Estimated by a model fitted to DFT

ML-r2SCAN+rVV10 predicts that RbTmS₂(101̄1) covered by RbTbS₂(101̄1) has a work of separation of 1.02 J/m².

ML-r2SCAN+rVV10 gives Co₂B(101) covered by Mo₂N(100) a work of separation of 3.91 J/m².

ML-r2SCAN+rVV10 gives GaSb(110) covered by YNiBi(110) a work of separation of 1.84 J/m².

ML-r2SCAN+rVV10 predicts that C2/c LaNbO4(110) on C2/m As2Te3(100) has a work of separation of 0.27 J/m².

ML-r2SCAN+rVV10 gives Ba₂ZrS₄(001) covered by A15 W(100) (remark: this method failed a lab check: work of separation) a work of separation of 2.06 J/m².

ML-r2SCAN+rVV10 gives SrRuO₃(010) covered by Ni₃Ge(100) a work of separation of 3.73 J/m².

ML-r2SCAN+rVV10 predicts that MgAg(110) covered by Cu₃Al(100) has a work of separation of 2.49 J/m².

ML-r2SCAN+rVV10 gives B₆P(101̄1) covered by cubic CdS(110) a work of separation of 1.78 J/m².

ML-r2SCAN+rVV10 predicts that a film of Pb(111) on anti-CdI2-type Nb₂C(011̄2) (remark: this method has passed no lab check, and failed one on pairs that react) has a work of separation of 2.1 J/m².

ML-r2SCAN+rVV10 predicts that P63/mmc Tm(10-10) on Cmcm YSi(010) has a work of separation of 2 J/m².

ML-r2SCAN+rVV10 gives Y₃TaO₇(100) covered by LaCuO₃(112̄0) (remark: this method failed a lab check: work of separation) a work of separation of 1.28 J/m².

ML-r2SCAN+rVV10 gives a film of Mg(0001) on Sr-ended orthorhombic perovskite-type SrSnO₃(010) (remark: this method failed a lab check: a work of adhesion's change between two substrates) a work of separation of 0.81 J/m².

ML-r2SCAN+rVV10 predicts that P63/mmc Tc(10-11) on P6/mmm SrPd5(10-10) has a work of separation of 4.19 J/m².

ML-r2SCAN+rVV10 predicts that monoclinic MoO₂(101̄) covered by TiAlN₂(001) [rock salt (100)] has a work of separation of 2.67 J/m².

ML-r2SCAN+rVV10 predicts that InTe(100) covered by TiRu(100) has a work of separation of 2.82 J/m².

ML-r2SCAN+rVV10 predicts that PbSe(111) covered by TaB₂(101̄2) (remark: this method failed a lab check: work of separation) has a work of separation of 1.89 J/m².

ML-r2SCAN+rVV10 gives FePt(101) covered by TbHg(100) a work of separation of 3.4 J/m².

ML-r2SCAN+rVV10 predicts that Fd-3m Y2Ti2O7(100) on Pa-3 MgTe2(100) has a work of separation of 0.91 J/m².

ML-r2SCAN+rVV10 predicts that TbHg(111) covered by Ca(111) has a work of separation of 1.57 J/m².

ML-r2SCAN+rVV10 gives BaNiO₃(112̄0) covered by HoRh(110) (remark: this method failed a lab check: work of separation) a work of separation of 3.96 J/m².

ML-r2SCAN+rVV10 predicts that PbBrF(001) covered by cubic TaN(100) (remark: this method failed a lab check: work of separation) has a work of separation of 0.64 J/m².

ML-r2SCAN+rVV10 predicts that Er(101̄0) covered by TiGa₃(001) has a work of separation of 3.1 J/m².

ML-r2SCAN+rVV10 predicts that F-43m BeSe(111)A on P63mc InN(0001)B has a work of separation of 3.7 J/m².

ML-r2SCAN+rVV10 gives BaSb₂O₆(112̄0) covered by BaSiO₃(001) a work of separation of 0.77 J/m².

ML-r2SCAN+rVV10 predicts that Nb₃Si₂(100) covered by Cu(111) has a work of separation of 3.29 J/m².

ML-r2SCAN+rVV10 gives Na(110) on OsO2(110) (rutile structure) (remark: this method has passed no lab check, and failed one on pairs that react) a work of separation of 1.64 J/m².

ML-r2SCAN+rVV10 predicts that MgB₇(010) covered by CoGa(110) (remark: this method failed a lab check: work of separation) has a work of separation of 2.23 J/m².

ML-r2SCAN+rVV10 gives Pm-3m ScRh3(110) on I41/amd YSi2(001) a work of separation of 5.2 J/m².

ML-r2SCAN+rVV10 gives Ru₅Si₃(010) covered by tetragonal MoO₂(100) a work of separation of 1.5 J/m².

ML-r2SCAN+rVV10 predicts that Co₂Si(100) covered by HfC(100) has a work of separation of 4.15 J/m².

ML-r2SCAN+rVV10 predicts that Fd-3m LuIr2(110) on I-42m Cu2ZnGeS4(110) (remark: this method failed a lab check: work of separation) has a work of separation of 2.44 J/m².

ML-r2SCAN+rVV10 predicts that Cr₂O₃(101̄1) covered by Os(101̄1) (remark: this method failed a lab check: work of separation) has a work of separation of 2.5 J/m².